The following values are all machine-learning estimates of the named functional's results, rather than calculations or measurements. Some random noise has been added.

[estimated r2SCAN] The dopant segregation energy for the Au interstitial where V3Ir (relaxed from COD 1523683) meets Si(001) (remark: an idealized interface) is about -2.9 eV.
The defect-pair binding energy (all species neutral, positive for attraction) obtained with estimated HSE06 for the first-neighbour pair formed by the C interstitial and P on the O sublattice in bixbyite Y2O3 is about 3.1 eV.
The bulk-to-interface transfer energy (dopant energy at the best interface site minus that in the semiconductor) that estimated r2SCAN assigns to the Zr3Au/Si(110) interface with an interstitial Pd atom (remark: an idealized interface) is -2.2 eV.
In the estimated HSE06 description of a single Ca atom replacing Si directly beside an interstitial Mn atom in orthorhombic Si2N2O, the pair binding strength (energy by which the neutral pair lies below its separate neutral constituents) is 6.8 eV.
For the As-on-Zr substitution as a nearest neighbour of the Nb-on-Zr substitution in zircon, ZrSiO4, the pairing energy (isolated neutral defects minus neutral pair, positive if bound) expected from estimated HSE06 is 1.9 eV.
For the segregation energy per dopant atom of an interstitial Cl atom at the interface of Ge(111) with an overlayer of Ca5Si3 (relaxed from COD 1525743) (remark: an idealized interface), estimated r2SCAN yields -6.4 eV.
Estimated HSE06 stepwise interstitial binding energy for a vacancy decorated with one Te on adjacent substitutional sites in Si (Fd-3m) with one Sc atom in an interstitial position attached (remark: all defects neutral): about 2.9 eV.
